These calculated values have been blurred a little, so none is exact

Compound; System; Functional; Remark; Result
cubic BN; S on the N sublattice adjacent to a single Mg atom replacing B; approximate HSE06; -; ε(+1/0) referenced to the valence band edge 0.68 eV
zinc-blende InP; C on P's site next to a vacancy of In; approximate HSE06; "C_P–v_In(+1) can rearrange into a lower defect; C_P–v_In(0) can rearrange into a lower defect; C_P–v_In can rearrange into a lower defect"; position of the +1/0 level above the VBM 0.76 eV